Within ML-r2SCAN, Pr$_2$WO$_6$ (P2/c, No. 13) is found to have a hole mass of 5.7 m_0.